Approximate values from a learned model (not simulated directly):

| Crystal | Space group | Method | Unscreened Drude plasma energy [eV] |
|---|---|---|---|
| Ge3Pd2 | I4/mmm, No. 139 | ML-r²SCAN | 6.1 |
| Ag2Zn | C2/m, No. 12 | ML-r²SCAN | 8.4 |
| Mg2AgAu4Ga3 | P-4m2 | ML-r²SCAN | 6.2 |
| Y3Be2B4 | P-3m1, No. 164 | ML-r²SCAN | 3.8 |
| MgSiAl2 | Cmcm, No. 63 | ML-r²SCAN | 6.1 |
| Y6Co6C | Fd-3m, No. 227 | ML-r²SCAN | 1.4 |
| Ni2GaZn9 | P4/mmm, No. 123 | ML-r²SCAN | 7.4 |
| La2ZnIn3 | P63/mmc, No. 194 | ML-r²SCAN | 2.9 |
| YAu5Al6 | R-3m | ML-r²SCAN | 4.8 |
| Sr3Ir2Ga4 | C2/m, No. 12 | ML-r²SCAN | 2.9 |
| PdCu2Fe5 | P4mm | ML-r²SCAN | 5.8 |
| La2Ir2In3 | C2/m, No. 12 | ML-r²SCAN | 3.6 |
| Sr7Zr2Zn2IrRu4 | P4/mmm, No. 123 | ML-r²SCAN | 2.7 |
| Mo3Nb2Co2 | I4/mmm | ML-r²SCAN | 4.3 |
| Zr6Ti2Re | R-3, No. 148 | ML-r²SCAN | 2.4 |
| Pt4AlSi10 | P6/mmm, No. 191 | ML-r²SCAN | 4.6 |
| Mg14Zn7Sn2Sb | Cmm2, No. 35 | ML-r²SCAN | 3.6 |
| ordered Ag2Ga0.5In0.5 | Cmmm, No. 65 | ML-r²SCAN | 7.9 |
| SrRhPd2B | P4/mmm | ML-r²SCAN | 3.0 |
| MgPd5Ir7 | Imm2, No. 44 | ML-r²SCAN | 4.0 |
| Ti6N4Bi | Cmcm, No. 63 | ML-r²SCAN | 3.0 |
| YPtSi3 | P2/m, No. 10 | ML-r²SCAN | 4.0 |
| Sr2NaRuO6 | I4/m, No. 87 | ML-r²SCAN+U | 1.0 |
| Ba2Y3Ga3P4Au5 | P-6m2, No. 187 | ML-r²SCAN | 3.0 |
| Pd14AuZn | Amm2, No. 38 | ML-r²SCAN | 4.6 |
| Sc2PdPtIn4 | Amm2, No. 38 | ML-r²SCAN | 3.9 |
| Pt2Ga3 | C2/c, No. 15 | ML-r²SCAN | 4.5 |
| Au7Al3 | C2/m, No. 12 | ML-r²SCAN | 6.4 |
| Ti2Sn | C2/m | ML-r²SCAN | 2.2 |
| Y6TePAuSe3 | C2/m, No. 12 | ML-r²SCAN | 2.4 |
| Mn2Cu2Ru15 | R-3m, No. 166 | ML-r²SCAN | 3.7 |
| Ba3In2GeSi | Imm2, No. 44 | ML-r²SCAN | 2.1 |